Calculated results with some random noise added

{"compound": "SiC", "space_group": "P63mc", "system": "Sb migration by the interstitial mechanism, 4H, charge +3", "method": "approximate HSE06 hybrid DFT", "E_mig within the (0 0 1) plane [eV]": 4.26}
{"compound": "monoclinic HfO2", "space_group": "P21/c", "system": "N on O's site next to interstitial Li", "method": "approximate HSE06 hybrid DFT", "remark": "some electrons of N_O–Li_i(-2) may be the host's own; some electrons of Li_i(-1) may be the host's own", "pair binding energy ((N_{O}–Li_{i})^{-2} formed from N_{O}^{-1} + Li_{i}^{-1}, positive means attraction) [eV]": 0.23}
{"compound": "α-quartz silica", "system": "O self-interstitial neighboring a S-on-O substitution (O_{i}–S_{O})", "method": "approximate HSE06 hybrid DFT", "pair binding energy ((S_{O}–O_{i})^{+1} formed from S_{O}^{+1} + O_{i}^{0}, positive means attraction) [eV]": 3.42}